Estimates for ideal, clean interfaces

{"formula": "rhombohedral Ga3PO7 (11-20)/cubic GaP (110) junction", "xc": "ML-predicted r²SCAN+rVV10", "W_sep [J m-2]": 1.74}
{"formula": "rhombohedral PdCoO2 (01-12)/rhombohedral MoS2 (0001) junction", "xc": "ML-predicted r²SCAN+rVV10", "remark": "this method failed a lab check: work of separation", "W_sep [J m-2]": 0.71}
{"formula": "orthorhombic SrSn (001)/orthorhombic Cr3C2 (001) junction", "xc": "ML-predicted r²SCAN+rVV10", "W_sep [J m-2]": 1.89}
{"formula": "cubic AlP (110)/tetragonal Zn3P2 (100) junction", "xc": "ML-predicted r²SCAN+rVV10", "W_sep [J m-2]": 1.85}
{"formula": "tetragonal TiAl (110)/orthorhombic V6Si5 (010) junction", "xc": "ML-predicted r²SCAN+rVV10", "W_sep [J m-2]": 3.62}
{"formula": "tetragonal Ti5Se4 (100)/cubic ZnSe (110) junction", "xc": "ML-predicted r²SCAN+rVV10", "remark": "this method failed a lab check: work of separation", "W_sep [J m-2]": 0.3}
{"formula": "rhombohedral Bi (0001)/cubic LaRu2 (111) junction", "xc": "ML-predicted r²SCAN+rVV10", "W_sep [J m-2]": 1.86}
{"formula": "hexagonal YCu5 (11-21)/tetragonal CuAl2 (110) junction", "xc": "ML-predicted r²SCAN+rVV10", "W_sep [J m-2]": 2.88}